Estimated by a model fitted to DFT

According to ML-HSE06, Ta on Hf's site next to interstitial Na in HfO2 in Pca21 has a stabilization energy of the pair in Ta_Hf(-3) + Na_i(+1) → Ta_Hf–Na_i(-2) of 1.14 eV. At the ML-estimated HSE06 level, a Sc_B substitution paired with tin replacing a boron atom in c-BN shows a binding energy (positive if they attract) (between neutral defects) of 0.2 eV. According to surrogate HSE06, the nearest-neighbour pair of Y on the Sn sublattice and the Ti-on-Sn substitution in rutile SnO2 has a complex binding energy, Ti_Sn(+1) + Y_Sn(+1) → Ti_Sn–Y_Sn(+2) of 0.53 eV. At the surrogate HSE06 level, the C_La-Sn_Al complex in rhombohedral perovskite LaAlO3 shows an energy gain upon C_La(-5) + Sn_Al(0) → C_La–Sn_Al(-5) of 1.54 eV. At the estimated HSE06 level, the Sc_Ca-F_i complex in fluorite CaF2 shows a binding energy at E_F = the conduction band's bottom of -0.2 eV. At the estimated HSE06 level, the Be-on-Ga substitution in the first coordination shell of an extra K atom between lattice sites in wurtzite GaN shows a binding energy (positive if they attract) (Be_Ga(-1) + K_i(+1) → Be_Ga–K_i(0)) of 0.9 eV. According to ML-predicted HSE06, a S_Si substitution next to an extra, interstitial Ni atom in Si-I has a neutral complex dissociation energy of 0.43 eV. At the surrogate HSE06 level, the Li_C-Ni_i complex in diamond shows a neutral complex dissociation energy of 5.23 eV.